Within ML-r2SCAN meta-GGA, Ga$_{2}$MgPt$_{3}$ [P6/mmm] is found to have a largest principal plasma frequency of 8.66 eV.

Co$_{4}$Si [I4/m] was studied in ML-r2SCAN meta-GGA, where its largest principal plasma frequency equals 6.34 eV.

Cr$_{4}$Fe$_{9}$Ge$_{18}$Hf$_{6}$Ti$_{2}$ [R3m] was studied in ML-r2SCAN meta-GGA, where its largest principal plasma frequency equals 1.84 eV.

Within ML-r2SCAN meta-GGA, VCo2Pd8 [C2/m] is found to have a largest principal plasma frequency of 3.64 eV.

Within ML-r2SCAN meta-GGA, Ir$_{5}$La$_{3}$Ti [P6$_{3}$/mcm] is found to have a largest principal plasma frequency of 3.87 eV.

Au$_{5}$Mn$_{5}$Ni$_{2}$ [P4bm] was studied in ML-r2SCAN meta-GGA, where its largest principal plasma frequency equals 5.02 eV.

Within ML-r2SCAN meta-GGA, Yb6Ta3NbPd2Au [P-1] is found to have a largest principal plasma frequency of 2.23 eV.

Within ML-r2SCAN meta-GGA, Ca2Ag3Al [P63/mmc] is found to have a largest principal plasma frequency of 4.14 eV.

As$_{2}$Bi$_{3}$Pd$_{16}$Ti [Immm] was studied in ML-r2SCAN meta-GGA, where its largest principal plasma frequency equals 3.77 eV.

LaMg$_{4}$Ru [Cmcm] was studied in ML-r2SCAN meta-GGA, where its largest principal plasma frequency equals 3.95 eV.

Sc$_{9}$Se$_{8}$Y$_{3}$ [P2/m] was studied in ML-r2SCAN meta-GGA, where its largest principal plasma frequency equals 2.46 eV.

Al$_{7}$CaLa$_{2}$Zn$_{2}$ [P-62m] was studied in ML-r2SCAN meta-GGA, where its largest principal plasma frequency equals 3.52 eV.

Within ML-r2SCAN meta-GGA, Ba$_{5}$Fe$_{10}$Ni$_{2}$Sr [Cmmm] is found to have a largest principal plasma frequency of 2.22 eV.

Cu$_{2}$Er$_{3}$Ga$_{7}$Lu$_{2}$Ni$_{2}$ [Cm] was studied in ML-r2SCAN meta-GGA, where its largest principal plasma frequency equals 4.33 eV.

Al$_{3}$Bi$_{2}$La$_{6}$Sn [Amm2] was studied in ML-r2SCAN meta-GGA, where its largest principal plasma frequency equals 2.08 eV.

Within ML-r2SCAN meta-GGA, BaPt3As [I4mm] is found to have a largest principal plasma frequency of 3.91 eV.